ML estimates for known or invented materials (not calculations):

We ran an ML model of a learned potential on amorphous Si21.7Y10.7Sc3.2O64.3 and found that its density is 3.27 g/cm³.
We ran ML-r²SCAN on ScGe5S6 [Imm2] and found that its plasma frequency is 2.90 eV.